Machine-learning estimates, not calculations

Within ML-predicted r2SCAN+rVV10, HfB2 (10-11) on NdGaO3 (001) (remark: this method failed a lab check: work of separation) is found to have a work of separation of 2.39 J/m^2.

Within ML-predicted r2SCAN+rVV10, GaAs (110) on AlN (11-20) is found to have a work of separation of 0.98 J/m^2.

Within ML-predicted r2SCAN+rVV10, I41/amd In2S3(001) on I41/a BaMoO4(001) is found to have a work of separation of 0.64 J/m^2.

Nb3Si2 (100) on TiC (100) was studied in ML-predicted r2SCAN+rVV10, where its work of separation equals 3.17 J/m^2.

Within ML-predicted r2SCAN+rVV10, TaN (10-10) [P-6m2] on Sc2S3 (001) (remark: this method failed a lab check: work of separation) is found to have a work of separation of 0.55 J/m^2.

Within ML-predicted r2SCAN+rVV10, Mo3B2 (100) on HfGe2 (010) is found to have a work of separation of 3.79 J/m^2.

Within ML-predicted r2SCAN+rVV10, BaWO4 (101) with a Sr (111) overlayer (remark: this method failed a lab check: a work of adhesion's change between two substrates) is found to have a work of separation of 0.75 J/m^2.

P41212 SiO2(100) on Pnma SrGd2O4(001) was studied in ML-predicted r2SCAN+rVV10, where its work of separation equals 2.53 J/m^2.

Pd (100) on SiO2 (100) [P4_12_12] was studied in ML-predicted r2SCAN+rVV10 (remark: this method failed a lab check: work of separation), where its work of separation equals 2.09 J/m^2.

Within ML-predicted r2SCAN+rVV10, Y2SiO5 (001) with a Pt (001) overlayer (remark: this method failed a lab check: a work of adhesion's change between two substrates) is found to have a work of separation of 1.16 J/m^2.

Within ML-predicted r2SCAN+rVV10, Cmcm CrB(111) on P-6m2 MoP(0001) is found to have a work of separation of 5.27 J/m^2.

Within ML-predicted r2SCAN+rVV10, W2C (101) on YPt3 (110) is found to have a work of separation of 4.68 J/m^2.